Neural-network predictions for materials that may not exist (not first-principles results):

Calculations on Zn(H2PO3)2·H2O [P-1] with ML-r2SCAN and r2SCAN+rVV10 yield a static permittivity of 5.3.
Calculations on a PbZrO3/PbHfO3 heterostructure, pseudomorphic on SrTiO3(001) with an ML model of a dielectric-dependent hybrid + SOC (remark: this method failed a lab check) yield a hole barrier from the first layer into the second of 0.1 eV.
With ML-r2SCAN+U+rVV10, we obtain for Ti3PtO8 [C222] a shear modulus of 57 GPa.
With ML-r2SCAN+U and HSE06, we obtain for Co2Mn(V2O7)2 [C2] an electronic permittivity of 4.4.
Calculations on the GaSb(110)/RbPrSe2(10-14) heterojunction with ML-r2SCAN+rVV10 with HSE06 band edges (remark: 4f levels left out) yield a valence offset (film less substrate) of 1.4 eV.
Calculations on Mn5PdS8 [C2/m] with ML-r2SCAN meta-GGA yield a shear modulus of 26 GPa.
With ML-HSE06 hybrid DFT, we obtain for the aluminum vacancy in HgAl2GeAs4 [Pmn21] (remark: further charges may be stable) a transition level above valence band (0/-1) of 0.5 eV.
With ML-r2SCAN+rVV10 with HSE06 band edges, we obtain for monolayer BiOCl supported on Sn(100) (remark: this method failed a lab check) an electron barrier of -0.2 eV.
Calculations on a La3Cu3P4(01-18) slab [R-3m] with ML-r2SCAN meta-GGA yield a work function of 3.3 eV.
With ML-r2SCAN meta-GGA, we obtain for a Na5MnS4(130) slab [Pmmn] (from the bulk band edges) an ionization potential of 3.8 eV.
Calculations on Lu3Cr2Al3O12 [Ia-3d] with ML-r2SCAN meta-GGA yield a shear modulus of 102 GPa.
With ML-r2SCAN+rVV10, we obtain for Hf(0001)/VC(001) (remark: this method failed a lab check) a work of separation of 4.0 J/m².
With ML-r2SCAN+rVV10, we obtain for Si0.74Zn0.17Ca0.09OxNy glass (N/(N+O) = 0.22) (remark: a learned potential made the glass) a formation energy of -2.4 eV/atom.
With ML-r2SCAN+rVV10, we obtain for RbFe2Cl3 [I4/mmm] a hole mass of 6 m_e.
With ML-r2SCAN meta-GGA, we obtain for Ga8Ge24Se68 glass (remark: a learned potential made the glass) a static dielectric constant of 9.
With ML-HSE06 hybrid DFT, we obtain for the silicon self-interstitial in Sc2Si2O7 [C2/m] (remark: further charges may be stable) a transition level above valence band (+1/0) of 4.6 eV.
With ML-r2SCAN meta-GGA, we obtain for a neutral B vacancy in La2BTe [P4/mmm] (B-rich) a defect formation energy of 0.3 eV.
Calculations on the neutral sulfur vacancy in Ba4Sr12LaPS16 [P-1] (S-rich conditions) with ML-r2SCAN+rVV10 yield a defect formation energy of 5.3 eV.
With ML-r2SCAN with HSE06 band edges, we obtain for molybdenum incorporated on the arsenic sublattice in TiAs2S7 [C2/c] (optimal growth conditions for forming the defect) (remark: further charges may be stable) a formation energy with Fermi level in mid gap of 1.5 eV.
Calculations on Al8CrCu7Mo7 [Cmmm] with ML-r2SCAN meta-GGA yield a shear modulus of 90 GPa.
With ML-r2SCAN+rVV10 with HSE06 band edges, we obtain for monolayer SnSe2 supported on NiAl(110) (remark: this method failed a lab check) an electron barrier of 0.4 eV.
With ML-HSE06 hybrid DFT, we obtain for Rb2Sr3TaZnO14 [P3m1] a predicted band gap of 1.1 eV.
With ML-r2SCAN meta-GGA, we obtain for NaAl11O17 [R3m] an electronic permittivity of 2.8.
With ML-r2SCAN meta-GGA, we obtain for BaPtF6·2H2O [P21/c] a hole mass of 12 m_e.
Calculations on the amorphous Al2O3/largely disordered AgRe interface with ML-r2SCAN meta-GGA (remark: a learned potential made the glass) yield a unrelaxed work of separation of 0.9 J/m².
Calculations on Sr3SiO5 [R3m] with ML-r2SCAN meta-GGA yield an electronic permittivity by r2SCAN of 3.1.
With ML-r2SCAN meta-GGA, we obtain for YMgPd2 [P4/mmm] a resistivity at 300 K of 10 μΩ cm.
Calculations on the ScMnP2Se6 homobilayer with ML-r2SCAN+rVV10 (remark: this method failed a lab check) yield a work of separation of 0.26 J/m².
With ML-r2SCAN meta-GGA, we obtain for CoNi3Fe5 [I4mm] a resistivity at 300 K of 5 μΩ cm.
Calculations on the interchange of one Sn atom and one Zn atom in SrZnSn2 [P4/nmm] (charge: 0) with ML-r2SCAN meta-GGA yield an energy to exchange two nearby atoms of 0.8 eV.
With ML-r2SCAN with HSE06 band edges, we obtain for carbon incorporated on the nitrogen sublattice in Mg3WN4 [Pmn21] (optimal growth conditions for forming the defect) (remark: further charges may be stable) a formation energy with Fermi level in mid gap of 1.9 eV.
Calculations on Y3Ge5 on BP(110) with ML-r2SCAN meta-GGA yield an interface energy of 0.9 J/m².